MgCrPd12Se2 (Cmme, No. 67) | ML-r2SCAN | plasma frequency 2.69 eV
Co2GaSn(001) (P21/m, No. 11) | ML-r2SCAN | work function 4.46 eV
Sr3TlBi2F15 (P-1, No. 2) | ML-r2SCAN | shear modulus 29.7 GPa
Ca6Al2Zn3N8 (I4/mmm) | ML-r2SCAN | mean lattice thermal conductivity with one isotope of each element at 300 K by the Boltzmann equation in r2SCAN 5.9 W/(m K)